Surrogate-model predictions

tetragonal TaMoN(001) on cubic zinc sulfide (110) | ML-r2SCAN+rVV10 (remark: this method failed a lab check: work of separation) | separation work 0.71 J/m^2
Fd-3m SrPd2(100) on I41md NbP(001) | ML-r2SCAN+rVV10 | separation work 2.95 J/m^2
orthorhombic platinum monogermanide (011) on rhombohedral Ba2NF(0001) | ML-r2SCAN+rVV10 (remark: this method failed a lab check: work of separation) | separation work 0.85 J/m^2
hexagonal zirconium(10-11) on orthorhombic Y3Ge5(011) | ML-r2SCAN+rVV10 | separation work 3.14 J/m^2
I4/mcm Co2B(211) on P42/mnm TaO2(110) | ML-r2SCAN+rVV10 | separation work 1.99 J/m^2
iridium(111) in contact with niobium monoxide (110) | ML-r2SCAN+rVV10 (remark: this method has passed no lab check, and failed one on pairs that react) | ideal work of separation (W_sep) 3.74 J/m^2
Pmmn CuTe(001) on Fm-3m GeTe(110) | ML-r2SCAN+rVV10 (remark: this method failed a lab check: work of separation) | separation work 0.32 J/m^2
rhodium(111) in contact with N-terminated Ti3AlN(111) | ML-r2SCAN+rVV10 (remark: this method has passed no lab check, and failed one on pairs that react) | ideal work of separation (W_sep) 4.45 J/m^2
Im-3m W(111) on Fm-3m NiSi2(110) | ML-r2SCAN+rVV10 | separation work 3.99 J/m^2
orthorhombic Y4C5(010) on trigonal Zr5Te6(11-20) | ML-r2SCAN+rVV10 | separation work 2.68 J/m^2
rocksaline MgMoN2(10-12) on cubic SiGe(110) | ML-r2SCAN+rVV10 | separation work 1.96 J/m^2
Fe(110) on Ti-ended Ti2SnC(0001) (211 MAX structure) | ML-r2SCAN+rVV10 (remark: this method has passed no lab check, and failed one on pairs that react) | ideal work of separation (W_sep) 4.64 J/m^2
P4/mmm FePt(101) on Pnma GdScO3(110) | ML-r2SCAN+rVV10 (remark: this method failed a lab check: work of separation) | separation work 1.3 J/m^2
Pm-3m PrCd(110) on Amm2 BaTiO3(100) | ML-r2SCAN+rVV10 (remark: this method failed a lab check: work of separation) | separation work 2 J/m^2
Fm-3m TbAs(100) on P-3m1 PdTe2(0001) | ML-r2SCAN+rVV10 | separation work 0.67 J/m^2
cubic rubidium hydride (100) on tetragonal PZT 50/50 (110) [perovskite (100)] | ML-r2SCAN+rVV10 | separation work 1.67 J/m^2
Nb(110) on HfSi(111) (FeB structure) | ML-r2SCAN+rVV10 (remark: this method has passed no lab check, and failed one on pairs that react) | ideal work of separation (W_sep) 3.65 J/m^2
P63/mmc Zn(10-10) on R-3c GaF3(01-12) | ML-r2SCAN+rVV10 (remark: this method failed a lab check: work of separation) | separation work 0.57 J/m^2
P63/mmc AuSn(10-11) on Pm-3m BaZrO3(100) | ML-r2SCAN+rVV10 (remark: this method failed a lab check: work of separation) | separation work 0.91 J/m^2
tetragonal CoPt(100) on cubic SiC2N4(100) | ML-r2SCAN+rVV10 (remark: this method failed a lab check: work of separation) | separation work 0.69 J/m^2
bcc niobium(111) on orthorhombic disilicon dinitride oxide (110) | ML-r2SCAN+rVV10 (remark: this method failed a lab check: work of separation) | separation work 2.8 J/m^2
cubic iron(110) on hexagonal LaGa2(0001) | ML-r2SCAN+rVV10 | separation work 3.15 J/m^2
cubic LuMg(100) on orthorhombic nickel germanide (001) | ML-r2SCAN+rVV10 | separation work 3.23 J/m^2
Cmc21 MoP2(010) on P63mc GaN(10-10) | ML-r2SCAN+rVV10 (remark: this method failed a lab check: work of separation) | separation work 2.16 J/m^2
cubic rhodium silicide (110) on AlB2-type ytterbium disilicide (11-21) | ML-r2SCAN+rVV10 | separation work 2.43 J/m^2
hexagonal niobium gallium carbide (10-10) on orthorhombic platinum digermanide (010) | ML-r2SCAN+rVV10 | separation work 1.85 J/m^2
R-3c LaAlO3(11-20) on Fm-3m K2SiF6(110) | ML-r2SCAN+rVV10 | separation work 0.53 J/m^2
orthorhombic dimolybdenum carbide (010) on tetragonal Hf2Ge(112) | ML-r2SCAN+rVV10 | separation work 5.04 J/m^2
Fd-3m LaRu2(111) on Pmn21 WTe2(001) | ML-r2SCAN+rVV10 | separation work 1.4 J/m^2
P-6m2 WN(10-10) on Fd-3m ZnFe2O4(100) | ML-r2SCAN+rVV10 (remark: this method failed a lab check: work of separation) | separation work 2 J/m^2
Mn5Si3-type Y5Si3(0001) on hexagonal Nb2AlC(0001) | ML-r2SCAN+rVV10 | separation work 3.71 J/m^2
cubic ScPt(111) on hexagonal strontium(10-11) | ML-r2SCAN+rVV10 | separation work 2.24 J/m^2